# Machine-learning estimates for materials that may not exist

We ran ML-r2SCAN on BiZnPO5 in Pna21 and found that its hole effective mass mh* is 4 m_e.
When Zr-ended orthorhombic perovskite-structured SrZrO3(010) with a Cu(001) overlayer is calculated with ML-r2SCAN+rVV10 with HSE06 band edges, the Schottky barrier height for electrons is 1.9 eV.
We ran ML-r2SCAN on LiNi12Al28 in Pm-3m and found that its bulk modulus B is 125 GPa.
We ran ML-r2SCAN+rVV10 on a-Si0.88Al0.08Ti0.04O0.784N0.784 (remark: a learned potential made the glass) and found that its volumetric mass density is 2.8 g/cm³.
When Sc4AlSnN in Cmcm is calculated with ML-r2SCAN, the enthalpy of formation is -1.0 eV per atom.
When P on Si's site in Cu2CdSiTeSe3 in Cm is calculated with ML-HSE06 (remark: further charges may be stable), the trap level Et − Ev (+/0) is 1.0 eV.
We ran ML-HSE06 + SOC on the In0.625Al0.375As0.375P0.625/In0.875Al0.125P heterojunction, strained to In0.75Al0.25As (001) (remark: this method failed a lab check) and found that its CBO (In0.875Al0.125P − In0.625Al0.375As0.375P0.625) is -0.1 eV.
We ran ML-HSE06 on a Si dopant on a P site in Be2Ge2As3P in C2 (remark: further charges may be stable) and found that its trap level Et − Ev (0/-) is 0.1 eV.
When Ga2Cu6Te3Se3 in P63cm is calculated with ML-r2SCAN, the high-frequency relative permittivity is 12.
We ran ML-r2SCAN on the (101) surface plane of HfLaPt in Pnma and found that its surface energy σ is 1.2 J/m2.
When a NbCrN/4H-SiC(0001) Schottky contact is calculated with ML-r2SCAN with HSE06 band edges (remark: this method failed a lab check), the Schottky barrier height for electrons is 1.3 eV.
When La10Ga3As3 in I4/mmm is calculated with ML-r2SCAN, the shear modulus is 26 GPa.
When Nb3C2H in R3m is calculated with ML-r2SCAN, the bulk modulus B is 254 GPa.
We ran ML-r2SCAN+rVV10 on ZnZrO3 in C2/c and found that its κL (avg., isotopically pure, 300 K, r2SCAN-BTE) is 4 W/m-K.
When amorphous Pr0.9Mg0.1O1.45 on 4H-SiC is calculated with ML-r2SCAN with hybrid band edges (remark: a learned potential made the glass; this method failed a lab check; 4f levels left out), the CBO (Pr0.9Mg0.1O1.45 − 4H-SiC) is -0.1 eV.
We ran ML-HSE06 on a N dopant on a Te site in Ge8Te7S in R3m (remark: further charges may be stable) and found that its trap level Et − Ev (0/-) is 0.0 eV.